# ML estimates for possibly hypothetical materials (not calculations)

ZnIn2O4 (space group Fd-3m), Cl on O's site by ML-r2SCAN with HSE06 band edges (remark: further charges may be stable) -> (+/0) thermodynamic transition level above the valence band edge 2.9 eV
trigonal ordered CaSe<sub>0.5</sub>S<sub>0.5</sub> (space group #156), V<sub>S</sub> defect by ML-HSE06 hybrid DFT (remark: further charges may be stable) -> (+/0) thermodynamic transition level above the valence band edge 2.5 eV
tetragonal ScFeSb<sub>2</sub>O<sub>6</sub> (space group #123), Zn<sub>Sc</sub> defect by ML-HSE06 hybrid DFT (remark: further charges may be stable) -> (+/0) thermodynamic transition level above the valence band edge 0.1 eV
orthorhombic RhSbS<sub>3</sub> (space group #62), H<sub>i</sub> defect by ML-DD-RSH-CAM (remark: further charges may be stable) -> (+/0) thermodynamic transition level above the valence band edge 1.1 eV
monoclinic Ba<sub>2</sub>MgSi<sub>2</sub>O<sub>7</sub>, F<sub>O</sub> defect by ML-DD-RSH-CAM (remark: further charges may be stable) -> (+/0) thermodynamic transition level above the valence band edge 6.9 eV
cubic Lu<sub>3</sub>Ga<sub>5</sub>O<sub>12</sub> (space group #230), Ti<sub>O</sub> defect by ML-r2SCAN with HSE06 band edges (remark: further charges may be stable) -> (+/0) thermodynamic transition level above the valence band edge 4.1 eV
triclinic AgC<sub>3</sub>N<sub>2</sub>H<sub>6</sub>S (space group #2), O<sub>N</sub> defect by ML-HSE06 hybrid DFT (remark: further charges may be stable) -> (+/0) thermodynamic transition level above the valence band edge 2.1 eV
monoclinic Zr<sub>3</sub>Sn<sub>2</sub>Se<sub>8</sub> (space group #12), Co<sub>Zr</sub> defect by ML-r2SCAN+rVV10 with HSE06 band edges (remark: further charges may be stable) -> (+/0) thermodynamic transition level above the valence band edge 0.0 eV
rhombohedral Lu<sub>3</sub>ScO<sub>6</sub> (space group #148), Zr<sub>Sc</sub> defect by ML-HSE06 hybrid DFT (remark: further charges may be stable) -> (+/0) thermodynamic transition level above the valence band edge 5.3 eV
tetragonal Ba<sub>4</sub>SbAsO (space group #107), Eu<sub>Ba</sub> defect by ML-HSE06 hybrid DFT (remark: further charges may be stable) -> (+/0) thermodynamic transition level above the valence band edge 0.3 eV
monoclinic ordered Hf<sub>0.5</sub>Ti<sub>0.5</sub>O<sub>2</sub> (space group #13), Nb<sub>Hf</sub> defect by ML-r2SCAN with HSE06 band edges (remark: further charges may be stable) -> (+/0) thermodynamic transition level above the valence band edge 3.5 eV
tetragonal ZnMoO<sub>4</sub> (space group #88), Zn<sub>i</sub> defect by ML-r2SCAN with HSE06 band edges (remark: further charges may be stable) -> (+/0) thermodynamic transition level above the valence band edge 3.6 eV
hexagonal CsCdBr<sub>3</sub> (space group #194), Se<sub>Br</sub> defect by ML-HSE06 hybrid DFT (remark: further charges may be stable) -> (+/0) thermodynamic transition level above the valence band edge 1.4 eV
HgCd3Te4 (space group P-43m), Lu on Cd's site by ML-r2SCAN+rVV10 with HSE06 band edges (remark: further charges may be stable) -> (+/0) thermodynamic transition level above the valence band edge 1.1 eV
orthorhombic CaSc<sub>2</sub>S<sub>4</sub> (space group #62), La<sub>Ca</sub> defect by ML-HSE06 hybrid DFT (remark: further charges may be stable) -> (+/0) thermodynamic transition level above the valence band edge 2.2 eV
NdOCl (space group P4/nmm), interstitial Cl by ML-HSE06 hybrid DFT (remark: further charges may be stable; 4f levels left out) -> (+/0) thermodynamic transition level above the valence band edge 1.8 eV
monoclinic MgTlAs (space group #11), V<sub>As</sub> defect by ML-r2SCAN with HSE06 band edges (remark: further charges may be stable) -> (+/0) thermodynamic transition level above the valence band edge 0.5 eV
tetragonal SrAg<sub>2</sub>O<sub>2</sub> (space group #141), V<sub>O</sub> defect by ML-HSE06 hybrid DFT (remark: further charges may be stable) -> (+/0) thermodynamic transition level above the valence band edge 1.0 eV
chalcopyrite-type CuPN2, dysprosium-for-copper substitution by ML-r2SCAN with HSE06 band edges (remark: further charges may be stable; 4f levels left out) -> (+/0) thermodynamic transition level above the valence band edge 2.6 eV
cubic Dy<sub>2</sub>O<sub>3</sub>, Li<sub>i</sub> defect by ML-HSE06 hybrid DFT (remark: further charges may be stable; 4f levels left out) -> (+/0) thermodynamic transition level above the valence band edge 5.0 eV
monoclinic Ba<sub>2</sub>CaAl<sub>2</sub>P<sub>4</sub> (space group #12), Li<sub>Ca</sub> defect by ML-HSE06 hybrid DFT (remark: further charges may be stable) -> (+/0) thermodynamic transition level above the valence band edge 0.0 eV
Li4UO5 (space group I4/m), Mg on O's site by ML-r2SCAN with HSE06 band edges (remark: further charges may be stable) -> (+/0) thermodynamic transition level above the valence band edge 3.1 eV
Ag3BO3 (space group R-3c), F on O's site by ML-HSE06 hybrid DFT (remark: further charges may be stable) -> (+/0) thermodynamic transition level above the valence band edge 2.0 eV
Ra2MgGe2O7 (space group P-421m), O vacancy by ML-HSE06 hybrid DFT (remark: further charges may be stable) -> (+/0) thermodynamic transition level above the valence band edge 2.0 eV